A fitted model's guesses for possibly hypothetical materials (not calculations).

crystal & symmetry & method & atomic volume [Å^3/atom] \\
\hline
P1 Si1 Ta1 & P6/m & ML-r²SCAN+rVV10 & 15 \\
V2ZnSi3 & C2 & ML-r²SCANh & 13 \\